Please note that all values here are machine-learned estimates of the indicated method's results, not actual calculations or measurements. Some random noise has been added.

Method: ML-HSE; property: binding energy (separated minus paired, all defects neutral); structure: one palladium atom adsorbed on the sheet directly beside substitutional bromine on the S site in monolayer WS2; value: 2.00 eV.
For a complex of substitutional Ba on the Sn site and B in an interstitial position in cassiterite (SnO₂), the Eb (neutral pair from neutral constituents, positive = bound) expected from ML-HSE is 4.60 eV.
Within ML-HSE, the binding energy (positive means attraction) for neutral pair from neutral constituents for interstitial Ag next to interstitial Hf in C (Fd-3m) comes to about 5.0 eV.
The table lists the ML-HSE complex binding energy (positive if bound) for neutral pair from neutral constituents for an In atom occupying an Al lattice site neighboring an As atom occupying a N lattice site in AlN as 0.67 eV.
If ML-HSE is used for Si-site Pd adjacent to N at an interstitial site in 4H-SiC (P63mc), the resulting complex binding energy (positive if bound) for neutral defects is 2.12 eV.
[ML-HSE] The binding energy (positive if they attract) (between neutral defects) for a defect pair of substitutional S on the O site and vanadium in an interstitial position in rhombohedral lanthanum aluminate (No. 167) is 0.6 eV.
The E_b (neutral pair from neutral constituents, isolated defects minus complex) that ML-HSE assigns to the Sc_i-Ga_Si complex in β-silicon nitride (P6_3/m) is about 5.3 eV.
